Rough figures, taken from calculations and perturbed at random.

If approximate r²SCAN is used for the Mn–vacancy pair moving on the Ni sublattice in fcc nickel, the resulting vacancy formation energy is 1.65 eV.
Q: What is the approximate r²SCAN vacancy formation energy for the Al–vacancy pair moving on the Nb sublattice in bcc niobium metal? A: about 2.56 eV.
The value we adopt for the approximate r²SCAN vacancy formation energy of the Cr–vacancy pair moving on the Mo sublattice in bcc molybdenum is 2.8 eV.
As for the Pt–vacancy pair moving on the Ag sublattice in fcc elemental silver, the vacancy formation energy with approximate r²SCAN comes out at 0.79 eV.
The entry for the In–vacancy pair moving on the W sublattice in bcc tungsten records the approximate r²SCAN vacancy formation energy as 3.7 eV.
Checked the approximate r²SCAN vacancy formation energy for the Pt–vacancy pair moving on the W sublattice in bcc tungsten and got about 3.8 eV.
Approximate r²SCAN predicts the vacancy formation energy for the Ga–vacancy pair moving on the Cu sublattice in fcc copper to be about 1.42 eV.
For the Pt–vacancy pair moving on the Al sublattice in fcc aluminum, we find the approximate r²SCAN vacancy formation energy to be 1.14 eV.
At the approximate r²SCAN level, the vacancy formation energy for Al migration by the vacancy mechanism in W (Im-3m, bcc, on W's site, paired with a vacancy of W) is 3.86 eV.
The approximate r²SCAN result for the vacancy formation energy of the Mn–vacancy pair moving on the Mo sublattice in bcc molybdenum is 3.03 eV.
Density functional theory with approximate r²SCAN puts the vacancy formation energy for the vanadium–vacancy pair moving on the Mo sublattice in bcc molybdenum at about 3.06 eV.
We report the approximate r²SCAN vacancy formation energy for Pt migration by the vacancy mechanism in Ir (Fm-3m, fcc, on Ir's site, paired with a vacancy of Ir) as 1.7 eV.
For reference, the approximate r²SCAN vacancy formation energy for the Mn–vacancy pair moving on the Mo sublattice in bcc molybdenum is 3.13 eV.
Result for the Ta–vacancy pair moving on the Mo sublattice in bcc molybdenum, approximate r²SCAN level, vacancy formation energy: 3.1 eV.
Note on the Si–vacancy pair moving on the Ni sublattice in fcc nickel: vacancy formation energy with approximate r²SCAN is about 1.63 eV.
